Estimates for ideal, clean interfaces

crystal; theory; remark; work of separation [J/m²]
tetragonal TaTe4(110) on top of cubic NiAl(110); ML-r2SCAN+rVV10; -; 0.97
P-6m2 LiPd(0001) on P63/mmc Ru(10-10); ML-r2SCAN+rVV10; -; 3.59
hexagonal Ti2AlC(0001) on top of cubic CuBr(111)A; ML-r2SCAN+rVV10; this method failed a lab check: work of separation; 2.51
Pm-3n Mo3Ge(100) on Pm-3m ZrRu(110); ML-r2SCAN+rVV10; -; 3.82
Ce(001)/polar orthorhombic hafnia-type ZrO2(210) stack; ML-r2SCAN+rVV10; this method failed a lab check: a work of adhesion's change between two substrates; 1.95
Co(0001) on NiSi2(111) (fluorite structure); ML-r2SCAN+rVV10; this method has passed no lab check, and failed one on pairs that react; 3.54
L12 ThRh3(100) on top of rhombohedral MoB2(10-11); ML-r2SCAN+rVV10; -; 5.45
Ca(001)/SrO(110) stack; ML-r2SCAN+rVV10; this method failed a lab check: a work of adhesion's change between two substrates; 1.29
cubic SrTe(100) on top of cubic Ca3SnO(110); ML-r2SCAN+rVV10; -; 0.55
P63/mmc Ti2AlN(0001) on P6/mmm MgB2(10-10); ML-r2SCAN+rVV10; -; 5.63
TiN(001)/CaSnO3(001) stack; ML-r2SCAN+rVV10; this method failed a lab check: a work of adhesion's change between two substrates; 2.03
cubic ZrRu(100) on top of hexagonal CdS(11-20); ML-r2SCAN+rVV10; this method failed a lab check: work of separation; 2.45
orthorhombic AuSn4(110) on top of cubic FeCo(110); ML-r2SCAN+rVV10; -; 2.73
hexagonal Ti3Se4(10-10) on top of cubic Ge(110); ML-r2SCAN+rVV10; this method failed a lab check: work of separation; 1.45
tetragonal CoPt(101) on top of triclinic HfZrO4(101) [baddeleyite (-101)]; ML-r2SCAN+rVV10; this method failed a lab check: work of separation; 1.22
Pt(111)/IrSi(011) stack; ML-r2SCAN+rVV10; this method has passed no lab check, and failed one on pairs that react; 3.56
cubic ThN(100) on top of fluorite-type PtIn2(110); ML-r2SCAN+rVV10; -; 2.02
Fd-3m YRh2(100) on Fm-3m NdN(100); ML-r2SCAN+rVV10; this method failed a lab check: work of separation; 2.4
monoclinic Nb2Se(100) on top of hexagonal Re(10-10); ML-r2SCAN+rVV10; -; 3.05
rhombohedral PdCoO2(0001) on top of cubic FeCo(110); ML-r2SCAN+rVV10; -; 4.78
orthorhombic Ba2ZnBi2(010) on top of cubic Sc4C3(100); ML-r2SCAN+rVV10; -; 1.14
Cr(110)/Ca-terminated CaZrO3(010) stack; ML-r2SCAN+rVV10; this method failed a lab check: a work of adhesion's change between two substrates; 1.3
P-421c Pd4Se(001) on Fm-3m CoSi2(110); ML-r2SCAN+rVV10; -; 3.85
hexagonal Zr(10-10) on top of tetragonal CuAl2(211); ML-r2SCAN+rVV10; -; 3.33
R-3c Ga2O3(0001) on Fddd Ag2SO4(001); ML-r2SCAN+rVV10; -; 0.87
orthorhombic AuSn4(001) on top of cubic AuZn(111); ML-r2SCAN+rVV10; -; 1.49
TiSi2(001) (Fddd) on top of tetragonal AgInS2(110); ML-r2SCAN+rVV10; this method failed a lab check: work of separation; 1.39
hexagonal PtSn(10-11) on top of chalcopyrite MgGeAs2(001); ML-r2SCAN+rVV10; this method failed a lab check: work of separation; 1.94
cubic PbSe(111) on top of trigonal CaZn2As2(10-11); ML-r2SCAN+rVV10; -; 0.43
loellingite FeAs2(001) on top of orthorhombic RuSb2(010); ML-r2SCAN+rVV10; -; 2.06
trigonal Ni2In3(10-10) on top of rhombohedral MnTiO3(0001); ML-r2SCAN+rVV10; this method failed a lab check: work of separation; 1.4
P63mc CdS(10-10) on Fm-3m ThO2(111); ML-r2SCAN+rVV10; -; 0.93